Estimates from a network trained on simulations (not simulated directly).

With ML-DFT-r2SCAN, we obtain for a neutral Ge vacancy in YGe2 (space group P6222) (Ge-rich) an E_form of 0.5 eV.

Calculations on ScPCl8 (space group C2) with ML-DFT-HSE06 yield an estimated band gap Eg of 4.0 eV.